Task: estimate the ML-r2SCAN and r2SCAN+rVV10 result for ZnGa<sub>2</sub>Te<sub>2</sub>S<sub>2</sub> (P1).
Answer: optical dielectric constant 7.33

Task: estimate the ML-r2SCAN meta-GGA result for Rb<sub>3</sub>Sc(TaO<sub>4</sub>)<sub>2</sub> (P-3m1).
Answer: electronic part of the relative permittivity at the r²SCAN level 3.15

Q: What does ML-r2SCAN meta-GGA give for Pb<sub>3</sub>SnS<sub>4</sub> (Pm)?
A: The optical dielectric constant is 11.8.

Q: What does ML-r2SCAN meta-GGA give for Er<sub>2</sub>SiO<sub>5</sub> (P2<sub>1</sub>/c)?
A: The electronic part of the relative permittivity at the r²SCAN level is 3.52.

Q: What does ML-r2SCAN meta-GGA give for Li<sub>2</sub>Ca<sub>2</sub>(CO<sub>3</sub>)<sub>3</sub> (Amm2)?
A: The optical dielectric constant is 2.61.

Q: What does ML-HSE06 hybrid DFT give for LaPdAsO<sub>6</sub> (P312)?
A: The optical dielectric constant is 4.65.

Task: estimate the ML-r2SCAN meta-GGA result for (NH<sub>4</sub>)<sub>2</sub>ReI<sub>6</sub> (P3m1).
Answer: electronic part of the relative permittivity at the r²SCAN level 4.87

Q: What does ML-HSE06 hybrid DFT give for CaGaInO<sub>4</sub> (P-1)?
A: The optical dielectric constant is 3.39.

Task: estimate the ML-HSE06 hybrid DFT result for Cs<sub>2</sub>CoTe<sub>2</sub> (Ibam).
Answer: optical dielectric constant 4.53

Q: What does ML-r2SCAN meta-GGA give for tetragonal CsGaSb2 (P4_2/mnm)?
A: The electronic part of the relative permittivity at the r²SCAN level is 10.6.

Q: What does ML-r2SCAN meta-GGA give for Na2GeTeO6 (P-31c)?
A: The optical dielectric constant is 3.02.

Q: What does ML-r2SCAN meta-GGA give for TlBiF<sub>4</sub> (I4<sub>1</sub>/a)?
A: The optical dielectric constant is 3.44.

Q: What does ML-r2SCAN meta-GGA give for RaSrB<sub>4</sub>O<sub>8</sub> (Pmmn)?
A: The electronic part of the relative permittivity at the r²SCAN level is 2.76.

Task: estimate the ML-r2SCAN meta-GGA result for Rb<sub>2</sub>CuP<sub>2</sub>Se<sub>6</sub> (Pnnm).
Answer: electronic part of the relative permittivity at the r²SCAN level 5.46

Q: What does ML-HSE06 hybrid DFT give for Sn<sub>2</sub>SiS<sub>4</sub> (I-4m2)?
A: The optical dielectric constant is 7.48.

Task: estimate the ML-HSE06 hybrid DFT result for RbCON<sub>4</sub>H (P-1).
Answer: optical dielectric constant 2.44

Task: estimate the ML-r2SCAN+U and HSE06 result for SiLaMnSrO<sub>6</sub> (P1).
Answer: optical dielectric constant 4.19

Q: What does ML-r2SCAN meta-GGA give for CsKY2B8H32 (C2221)?
A: The optical dielectric constant is 2.36.

Task: estimate the ML-r2SCAN and r2SCAN+rVV10 result for Ba<sub>3</sub>Ag<sub>2</sub>Se<sub>4</sub> (C2/m).
Answer: optical dielectric constant 6.16

Task: estimate the ML-HSE06 hybrid DFT result for Na<sub>3</sub>MgRu<sub>2</sub>O<sub>6</sub> (P-1).
Answer: optical dielectric constant 5.77

Task: estimate the ML-HSE06, on the structure from r2SCANh result for Ge<sub>3</sub>As<sub>4</sub> (P-43m).
Answer: ε<sub>∞</sub> (HSE06) 15.3

Task: estimate the ML-r2SCAN meta-GGA result for ZnCd<sub>4</sub>Se<sub>5</sub> (P-3m1).
Answer: electronic part of the relative permittivity at the r²SCAN level 7.34

Q: What does ML-r2SCAN meta-GGA give for CsGa3Te5 (P21/c)?
A: The electronic part of the relative permittivity at the r²SCAN level is 7.09.

Task: estimate the ML-r2SCAN and r2SCAN+rVV10 result for TaCl<sub>4</sub> (C2/m).
Answer: optical dielectric constant 4.09